Estimates for ideal, clean interfaces

ML-predicted r2SCAN+rVV10 predicts that rhombohedral NiBr2 (0001) covered by orthorhombic WTe2 (001) (remark: this method failed a lab check: work of separation) has an ideal work of separation of 0.27 J/m².
ML-predicted r2SCAN+rVV10 gives Im-3m V(110) on R-3 Pd20Te7(01-12) an ideal work of separation of 3.87 J/m².
ML-predicted r2SCAN+rVV10 predicts that Cmcm LaRh(111) on Fm-3m Ir2P(100) has an ideal work of separation of 3.79 J/m².
ML-predicted r2SCAN+rVV10 gives cubic TmMg (110) covered by tetragonal Pd4S (100) an ideal work of separation of 4.17 J/m².
ML-predicted r2SCAN+rVV10 predicts that monoclinic TiO (20-1) covered by cubic VRh3 (110) has an ideal work of separation of 3.59 J/m².
ML-predicted r2SCAN+rVV10 gives orthorhombic Ca2SnO4 (010) covered by cubic SrTe (100) an ideal work of separation of 0.87 J/m².
ML-predicted r2SCAN+rVV10 gives hexagonal Li3As (0001) covered by tetragonal BaMoO4 (112) an ideal work of separation of 0.64 J/m².
ML-predicted r2SCAN+rVV10 gives hexagonal Nb4AlC3 (0001) covered by cubic CoGa (110) an ideal work of separation of 4.18 J/m².
ML-predicted r2SCAN+rVV10 gives tetragonal Ba2PbO4 (001) covered by cubic ScNiBi (110) an ideal work of separation of 1.96 J/m².
ML-predicted r2SCAN+rVV10 predicts that orthorhombic PrScO3 (100) covered by orthorhombic SrRuO3 (100) (remark: this method failed a lab check: work of separation) has an ideal work of separation of 3.26 J/m².
ML-predicted r2SCAN+rVV10 predicts that tetragonal ZrO2 (001) covered by cubic Sc3InN (100) (remark: this method failed a lab check: work of separation) has an ideal work of separation of 2.04 J/m².
ML-predicted r2SCAN+rVV10 gives Pm-3n V3Sb(100) on I4/m Ti5Se4(110) an ideal work of separation of 1.77 J/m².